Estimated by a model fitted to DFT

{"compound": "ZnSe", "system": "Mo atom at an interstitial site, q = +1, zinc-blende", "method": "estimated HSE06", "hopping barrier for long-range diffusion [eV]": 0.73}